| Formula | Space group | Case | Theory | Remark | Result |
|---|---|---|---|---|---|
| amorphous Hf₀.₅₄Al₀.₄₆O₀.₈₅N₀.₆₁ | - | - | ML-r2SCAN | a learned potential made the glass | static k value 17.3 |
| Be4Rh3Au | P4/mmm | (101) surface | ML-r2SCAN | - | specific surface energy 2.30 J/m² |
| MoTiSr₂O₆ | P-1, No. 2 | - | ML-r2SCAN+U | - | modulus of rigidity 87 GPa |
| ZrRh₃ deposited on diamond(100) | - | - | ML-r2SCAN | - | specific interface energy γi 3.87 J/m² |
| amorphous 51SnO<sub>2</sub>·29ZnO·20GeO<sub>2</sub> | - | - | ML-r2SCAN+rVV10 | a learned potential made the glass | Young modulus 108 GPa |
| Nb6H6N4O8 | P-1 | - | ML-r2SCAN+rVV10 | - | CBM effective mass 2.27 m_e |
| Rb2Se2 | P-62m | N on Se's site | ML-DD-RSH-CAM | further charges may be stable | acceptor level (-1/0) above Ev 2.90 eV |
| double perovskite NbErBa₂O₆ | - | - | ML-r2SCAN | - | mh 2.19 m_e |
| NiCo₂S₄ | Fd-3m, No. 227 | - | ML-r2SCAN | without LO-TO splitting | ω_max(Γ) 407 1/cm |
| SnBeAsP | I2₁2₁2₁, No. 24 | point defect C_As, under the most favorable growth conditions for the defect | ML-r2SCAN with HSE06 band edges | further charges may be stable | formation energy (EF = Eg/2) 2.17 eV |
| ZrC(100) contact to single-layer SnS | - | - | ML-r2SCAN+rVV10 with HSE06 band edges | this method failed a lab check | Ec − EF at the interface 1.19 eV |
| amorphous Ge₁₆Si₄Se₄₇S₃₃ (at.%) | - | - | an ML model of a learned potential | - | volumetric mass density 3.16 g/cm³ |
| amorphous Ge₁₁Si₁₅Te₅₂Se₂₂ (at.%) | - | - | ML-r2SCAN+D3 | a learned potential made the glass | energy of formation -0.06 eV atom⁻¹ |
| bilayer Ni2TaTe2 | - | - | ML-r2SCAN+rVV10 | this method failed a lab check | interlayer separation energy 0.373 J/m² |
| amorphous SiO₂/HfO₂ stack with an oxide layer whose cations are 75% cerium and 25% yttrium | - | - | ML-r2SCAN | a learned potential made the glass; this method failed a lab check; the HfO2 is largely crystalline | change in threshold voltage -0.459 V |
| interface of Zn₀.₅₆₂₅Mg₀.₄₃₇₅S with Zn₀.₃₁₂₅Cd₀.₆₈₇₅S on Zn₀.₅₆₂₅Mg₀.₄₃₇₅S(001) | - | - | ML-HSE06+SOC | this method failed a lab check | CBM of Zn₀.₃₁₂₅Cd₀.₆₈₇₅S relative to Zn₀.₅₆₂₅Mg₀.₄₃₇₅S -0.97 eV |
| CrZn₂SbO₆ | R32, No. 155 | (01-12) slab | ML-r2SCAN+U | - | specific surface energy 1.38 J/m² |
| Ba2HfO4 | Pbam | O migration by the vacancy mechanism, charge: -2, path: the easiest | ML-HSE06 on a learned potential's paths | - | migration energy ΔEm 0.39 eV |
| CdZn₆O₇ | F-43m, No. 216 | - | ML-r2SCAN | without LO-TO splitting | ω_max(Γ) 551 1/cm |
| ScAg deposited on ZnO(0001) | - | - | ML-r2SCAN with HSE06 band edges | this method failed a lab check | Ec − EF at the interface -0.40 eV |
| FeLiO₂ | P4₁2₁2, No. 92 | Fe_Li + Li_Fe antisite pair, charge: 0 | ML-r2SCAN+U | - | formation energy of a pair of neighbouring anti-site defects 1.32 eV |
| SrGe₂O₅ | Pbam, No. 55 | - | ML-r2SCAN | - | high-frequency dielectric constant ε∞ 3.65 |
| Ga₃InO₆ | P-1, No. 2 | point defect Mn_Ga | ML-r2SCAN with HSE06 band edges | further charges may be stable | acceptor level (-1/0) above Ev 3.20 eV |
| In(001) contact to single-layer MoTe₂ | - | - | ML-r2SCAN+rVV10 | - | energy per unit area to separate the interface into unrelaxed slabs 0.41 J/m² |
| interface of β-Al₀.₅In₀.₂₅Ga₁.₂₅O₃ with β-Al₁.₂₅Ga₀.₇₅O₃ on β-Al₁.₅Ga₀.₅O₃(−201) | - | - | an ML model of a dielectric-dependent hybrid+SOC | this method failed a lab check | CBM of β-Al₁.₂₅Ga₀.₇₅O₃ relative to β-Al₀.₅In₀.₂₅Ga₁.₂₅O₃ 0.93 eV |
| Pt₂Si deposited on ZnO(0001) | - | - | ML-r2SCAN with HSE06 band edges | this method failed a lab check | Ec − EF at the interface -0.57 eV |
| amorphous SiO₂–K₂O–Nb₂O₅ (87.6 mol% SiO₂, 7.3 mol% K₂O, 5.1 mol% Nb₂O₅) | - | - | ML-r2SCAN+rVV10 | a learned potential made the glass | formation energy E_f -2.93 eV atom⁻¹ |
| Rb₂Se | Fm-3m, No. 225 | - | ML-HSE06 | - | estimated bandgap energy 2.71 eV |
| BaCa2MgAg4 | R-3m | - | ML-r2SCAN | - | estimated bandgap energy 0.00 eV |
| amorphous SiO₂/HfO₂ stack with an oxide layer whose cations are 50% radium and 50% tantalum | - | - | ML-r2SCAN | a learned potential made the glass; this method failed a lab check; the HfO2 is largely crystalline | change in threshold voltage -0.754 V |
| Ba2CdNpS5 | Cmc21 | - | ML-r2SCAN+rVV10 | - | modulus of rigidity 23.8 GPa |
| Mg6Ir5Au | Cmmm | (110) surface | ML-r2SCAN | - | vacuum work function 4.03 eV |